Within ML-DFT-r2SCAN, KIF6 (space group P42/mnm) is found to have a CBM effective mass of 3.1 m₀. Ni2CuV6O18 (space group P42/mnm, tetragonal) was studied in ML-r²SCAN+U, where its CBM effective mass equals 8.4 m₀. VCs3S4 (space group P-43m, cubic) was studied in ML-r²SCAN+rVV10, where its CBM effective mass equals 3.4 m₀. Within ML-r²SCAN+rVV10, Mn2Na3Ra3Te3F7 (space group P4/nmm, tetragonal) is found to have a CBM effective mass of 1.69 m₀. Within ML-r²SCAN+rVV10, TiRb2OSe2 (space group C2/m, monoclinic) is found to have a CBM effective mass of 5.3 m₀. Within ML-DFT-r2SCAN, CeO5Te (space group Ibca, orthorhombic) is found to have a CBM effective mass of 25.8 m₀. C16H32Sr2Pd4 (space group P-1, triclinic) was studied in ML-r²SCAN+rVV10, where its CBM effective mass equals 1.70 m₀. Mo3CoAlKO12 (space group P1, triclinic) was studied in ML-r²SCAN+U, where its CBM effective mass equals 10.6 m₀.